Surrogate-model predictions (not first-principles results).

compound  symmetry  case  method  remark  result
Lu2Se3  R-3c  (0001) surface  ML-RPBE  -  E_ads(H) from RPBE 1.8 eV
SrS₃ (strontium trisulfide)  P4̄2₁m, tetragonal  (101)-oriented surface  ML-DFT (r2SCAN)  -  VBM depth below vacuum 4.8 eV
P63/mmc MoSe2(0001) on R-3m RbSmSe2(0001)  -  -  ML-r²SCAN+rVV10 with HSE06 band edges  4f levels left out  valence-band offset (film minus the substrate) -1.0 eV
Ag₆Ge₂BP₁₅  P2₁/c, monoclinic  temperature: 300  ML-r²SCAN+rVV10  -  isotopically pure average lattice thermal conductivity at room temperature (r2SCAN, BTE) 1.1 W/mK